# Neural-network predictions (not first-principles results)

Task: estimate the ML-r2SCAN result for yttrium palladium phosphide (YPd8P2) (C2/m).
Answer: ρλ product along the least favorable axis 23.9 ×10⁻¹⁶ Ω m²

Q: What does ML-r2SCAN give for lanthanum tin gallium arsenide (La2Sn4GaAs3) (P-4m2)?
A: The ρλ product along the least favorable axis is 91 ×10⁻¹⁶ Ω m².

Q: What does ML-r2SCAN give for LaCu4 (I4/m)?
A: The ρλ product along the least favorable axis is 19.2 ×10⁻¹⁶ Ω m².

Q: What does ML-r2SCAN give for the Al-Rh-Cr-Ga compound AlRhCrGa (Pmmm)?
A: The ρλ product along the least favorable axis is 32.3 ×10⁻¹⁶ Ω m².

Task: estimate the ML-r2SCAN result for the Rh-Pd-In compound RhPd3In4 (P4/mmm).
Answer: ρλ product along the least favorable axis 12.6 ×10⁻¹⁶ Ω m²

Q: What does ML-r2SCAN+rVV10 give for the Sr-Pd-Ga compound Sr6Pd2Ga (Fmmm)?
A: The ρλ product along the least favorable axis is 32.0 ×10⁻¹⁶ Ω m².

Task: estimate the ML-r2SCAN result for Ca5Cu2Al (I4/mcm).
Answer: ρλ product along the least favorable axis 31.1 ×10⁻¹⁶ Ω m²

Q: What does ML-r2SCAN give for the Sc-Fe-Cd-Sn compound Sc3FeCd3Sn2 (P-62m)?
A: The ρλ product along the least favorable axis is 57 ×10⁻¹⁶ Ω m².

Q: What does ML-r2SCAN give for MgPd6Pt5 (Cmmm)?
A: The ρλ product along the least favorable axis is 10.2 ×10⁻¹⁶ Ω m².

Q: What does ML-r2SCAN give for the Ti-Nb compound Ti35Nb (P-6m2)?
A: The ρλ product along the least favorable axis is 23.0 ×10⁻¹⁶ Ω m².

Q: What does ML-r2SCAN give for the Hf-Ni-Pd compound HfNiPd4 (Cmcm)?
A: The ρλ product along the least favorable axis is 24.2 ×10⁻¹⁶ Ω m².

Task: estimate the ML-r2SCAN+rVV10 result for Sr3InO (P63/mmc).
Answer: ρλ product along the least favorable axis 51 ×10⁻¹⁶ Ω m²